Surrogate-model predictions

Formula	Symmetry	Case	Theory	Remark	Result
rutile (titanium dioxide)	-	aluminum-arsenic pair (Al_Ti–As_O)	ML-predicted HSE06	shallow levels aren't counted	transition level above valence band (+6/+4) 1.07 eV
diamond cubic Si	Fd-3m	interstitial Cl next to interstitial Mn	ML-estimated HSE06	shallow levels aren't counted	transition level above valence band (+1/0) 0.75 eV
monoclinic hafnium oxide	P2₁/c	carbon-sodium pair (C_Hf–Naᵢ)	ML-predicted HSE06	-	binding energy (positive if they attract) (C_Hf(0) + Na_i(+1) → C_Hf–Na_i(+1)) 1.17 eV
α-quartz SiO2	P3221	Ca on Si's site next to interstitial Na	estimated HSE06	-	binding energy (positive if they attract) (Ca_Si(-2) + Na_i(+1) → Ca_Si–Na_i(-1)) 2.64 eV
hafnium silicate	I4₁/amd	phosphorus-fluorine pair (P_O–Fᵢ)	ML-predicted HSE06	-	binding energy (positive if they attract) (P_O(+3) + F_i(0) → P_O–F_i(+3)) 3.85 eV
monoclinic ZrO2	P21/c	K on Zr's site next to interstitial O	ML-estimated HSE06	-	binding energy (positive if they attract) (K_Zr(-1) + O_i(0) → K_Zr–O_i(-1)) 1.42 eV
beta-silicon nitride	-	carbon-carbon pair (C_Si–Cᵢ)	estimated HSE06	-	binding energy (positive if they attract) (between neutral defects) 2.98 eV
HZO	Pc	iron-zinc pair (Fe_Zr–Zn_Zr), ordered arrangement of the alloy atoms	ML-HSE06	-	binding energy (positive if they attract) (Fe_Zr(-1) + Zn_Zr(-2) → Fe_Zr–Zn_Zr(-3)) -0.12 eV
zircon-type ZrSiO₄	-	diffusion of interstitial sulfur, -2 charge state	ML-r²SCAN	-	migration barrier 0.35 eV
tetragonal rutile tin dioxide	-	nitrogen-zirconium pair (N_O–Zr_Sn)	ML-estimated HSE06	shallow levels aren't counted	transition level above valence band (0/-1) 2.4 eV
alpha-alumina	R3̄c	lithium-phosphorus pair (Li_Al–P_Al)	surrogate HSE06	-	binding energy (positive if they attract) (Li_Al(-2) + P_Al(-4) → Li_Al–P_Al(-6)) -2.08 eV
zinc-blende SiGe	F-43m	In on Ge's site next to Mg on Ge's site, an ordered alloy	estimated HSE06	-	binding energy (positive if they attract) (between neutral defects) 0.49 eV
cubic yttrium oxide	Ia3̄	beryllium-germanium pair (Be_Y–Ge_Y)	ML-HSE06	-	binding energy (positive if they attract) (Be_Y(0) + Ge_Y(+1) → Be_Y–Ge_Y(+1)) 0.8 eV
cubic indium phosphide	F4̄3m	copper-vacancy pair (Cu_In–V_P)	surrogate HSE06	-	binding energy (positive if they attract) (Fermi level at the conduction band's bottom) 0.78 eV
zinc blende gallium arsenide	F4̄3m	gallium-rhenium pair (Ga_As–Re_Ga)	estimated HSE06	-	binding energy (positive if they attract) (Ga_As(-1) + Re_Ga(0) → Ga_As–Re_Ga(-1)) 1.27 eV
β-gallium oxide	-	calcium-lanthanum pair (Ca_Ga–La_Ga)	ML-estimated HSE06	-	binding energy (positive if they attract) (Fermi level at the host's own trapped hole's level) 0.15 eV
BAs	F-43m	Zr migration by the interstitial mechanism, zinc-blende, charge +1	ML-r²SCAN	-	migration barrier 3 eV
IGZO	P2/m	complex of gallium-site tantalum and the vanadium interstitial, ordered arrangement of the alloy atoms	ML-HSE06	-	binding energy (positive if they attract) (between neutral defects) 0.51 eV
diamond-cubic germanium	Fd3̄m	carbon-cobalt pair (C_Ge–Coᵢ)	ML-predicted HSE06	-	binding energy (positive if they attract) (C_Ge(0) + Co_i(+1) → C_Ge–Co_i(+1)) -0.01 eV
α-quartz germanium dioxide	-	lithium-sulfur pair (Li_Ge–S_O)	surrogate HSE06	shallow levels aren't counted	transition level above valence band (+1/-1) 2.77 eV
4H-SiC	P63mc	Cr on C's site next to Sc on Si's site	surrogate HSE06	shallow levels aren't counted	transition level above valence band (+1/0) 1.66 eV
C54 titanium disilicide	-	diffusion of silicon-site tungsten via silicon vacancies	ML-predicted r²SCAN	-	migration barrier 1.74 eV
AlN	P63mc	Ta migration by the interstitial mechanism, wurtzite, charge +1	estimated HSE06	-	migration barrier 1.89 eV
cubic gallium phosphide	-	vacancy-oxygen pair (V_Ga–Oᵢ)	surrogate HSE06	shallow levels aren't counted	transition level above valence band (-2/-3) 1.46 eV
wurtzite ZnO	P63mc	N on O's site next to interstitial Co	ML-HSE06	shallow levels aren't counted	transition level above valence band (+2/+1) 1.34 eV
h-BN	P63/mmc	C on B's site next to Re on B's site	ML-estimated HSE06	shallow levels aren't counted	transition level above valence band (+3/+2) 0.82 eV
disilicon dinitride oxide	Cmc2₁	scandium-titanium pair (Sc_Si–Ti_Si)	estimated HSE06	-	binding energy (positive if they attract) (Sc_Si(-1) + Ti_Si(-1) → Sc_Si–Ti_Si(-2)) -0.59 eV
zinc blende cadmium telluride	-	diffusion of interstitial tin, neutral	ML-r²SCAN	-	migration barrier 0.64 eV
C	Fd-3m	vacancy of C next to interstitial Li	surrogate HSE06	shallow levels aren't counted	transition level above valence band (+1/0) 0.79 eV
B1 magnesium oxide	-	chlorine-nitrogen pair (Cl_O–N_O)	ML-predicted HSE06	shallow levels aren't counted	transition level above valence band (+2/+1) 0.83 eV
cuprite cuprous oxide	-	diffusion of interstitial antimony, +3 charge state	ML-estimated HSE06	-	migration barrier 0.86 eV
wurtzite GaN	P63mc	Al on Ga's site next to Si on N's site	ML-HSE06	-	binding energy (positive if they attract) (Fermi level at the valence band's top) 0.46 eV